* AlSb (110)/BaWO4 (001) heterointerface: ML-r²SCAN+rVV10 with HSE06 band edges valence band offset of the film with respect to the substrate 4.36 eV
* Ba3As2O8 (0001)/GaAs (100) heterointerface: ML-r²SCAN+rVV10 with HSE06 band edges valence band offset of the film with respect to the substrate -3.81 eV
* P42/m PdS(110) on Imm2 SrSi6N8(010): ML-r²SCAN+rVV10 with HSE06 band edges valence band offset of the film with respect to the substrate 0.58 eV
* Ba4Sb2O (001)/Bi2SiO5 (100) heterointerface, fit 4: ML-r²SCAN+rVV10 with HSE06 band edges valence band offset of the film with respect to the substrate 2.96 eV